# Properties predicted by machine learning (not calculations)

* amorphous SiSbTeSe (atomic ratio Si:Sb:Te:Se = 20:42:27:11): an ML model of a learned potential volumetric mass density 5.11 g/cm^3
* Sr3Pd (space group C2/m): ML-r2SCAN room-temperature resistivity 26.0 μΩ cm
* interface of InAs with MgSe grown on InP(001): ML-HSE06 + SOC (remark: this method failed a lab check) valence-band offset (InAs minus MgSe) 1.93 eV
* Pmc21 AlInN2(110) [wurtzite (10-10)] on Fd-3m C(100): ML-r2SCAN+rVV10 with HSE06 band edges valence-band offset (AlInN2 minus C) -1.09 eV
* orthorhombic Mg2TiO4 (dimagnesium titanate) (space group Imma), neutral Ti vacancy (V(Ti)), Ti-rich growth conditions: ML-r2SCAN formation enthalpy 15.03 eV
* crystalline Ag3Nb on amorphous HfO2: ML-r2SCAN (remark: a learned potential made the glass; this method failed a lab check) effective work function (EWF) 3.98 eV
* orthorhombic Cs2Cd3Te4 (space group Ibam), temperature: 300: ML-r2SCAN Tr(κL)/3 of the isotopically pure material at room temperature (BTE, r2SCAN functional) 0.47 W/(m·K)
* rhombohedral Zn2NiSeO6 (space group R3), Cl on the Se site (Cl(Se)), in the growth environment that most promotes this defect: ML-r2SCAN with HSE06 band edges (remark: further charges may be stable) formation energy (EF = Eg/2) 2.60 eV
* amorphous SnAsSe (atomic ratio Sn:As:Se = 19:47:34): ML-r2SCAN+rVV10 (remark: a learned potential made the glass) volumetric mass density 5.11 g/cm^3
* Ta2Se/1L WS2 junction: ML-r2SCAN+rVV10 unrelaxed work of separation W_sep 0.34 J/m^2
* Li2BiSbTeSe (space group C2/m), (100) surface: ML-r2SCAN *NH3 adsorption energy ΔE from r2SCAN -0.65 eV
* amorphous GaSbTeSe (atomic ratio Ga:Sb:Te:Se = 13:33:12:42): ML-HSE06 (remark: a learned potential made the glass) predicted energy gap excluding band tails 1.73 eV